Estimated by a model fitted to DFT

{"formula": "polar orthorhombic HfO2", "case": "Ta_Hf-Ti_Hf complex", "xc": "ML-estimated HSE06", "remark": "shallow levels aren't counted", "depth of the +3/+2 level below the CBM [eV]": 5.78}